formula, space group, functional, phonon free energy Fph(200 K) [meV/atom]
WRa₃KO₆, R3̄c, ML-r2SCAN, 22
Ca₂In₆H₂Pd₃, P4̄m2, ML-r2SCAN, 8
Au₂SrF₈, I422, ML-r2SCAN, 27
C15H12O7, P-1, ML-r2SCAN+rVV10, 192
Ga₇Mo, P6̄m2, ML-r2SCAN, 0
Al₈C₃Sb₄, R3̄m, ML-r2SCAN, 41
Cu₇Ge₃Pd₂Au₁₅, Pmm2, ML-r2SCAN, -20
MgBiO₃, R3, ML-r2SCAN, 46
MoCs₂S₄, Pnma, ML-r2SCAN+rVV10, -3
CoCaGe₂, Cmcm, ML-r2SCAN, 10
Ag₂SrSiSe₄, I222, ML-r2SCAN, -10
MgRbF₃, C2/m, ML-r2SCAN+U, 31
FeTe2, Fmmm, ML-r2SCAN, -1
BiTaO4, C2/c, ML-r2SCAN, 45
Zr₆C₂O, P4₂/mnm, ML-r2SCAN, 37
HgLi₂SiS₂Se₂, P1̄, ML-r2SCAN+rVV10, 18
Pb₂O₃, R3̄, ML-r2SCAN, 26
TiAg₄O₄, P1̄, ML-r2SCAN, 22
Rb6Cd4BrCl3F10, I4/mmm, ML-r2SCAN, 0
HfLa₂N₃, Immm, ML-r2SCAN, 31
Tl₂ScK₄Cs₃Br₆F₆, P2₁/c, ML-r2SCAN+rVV10, -16
BeBaGeO₄, P6₃, ML-r2SCAN, 65
MnY₁₃Gd₅BaO₂₉, R3, ML-r2SCAN, 43
BAsSe4, C2/m, ML-r2SCAN+rVV10, 13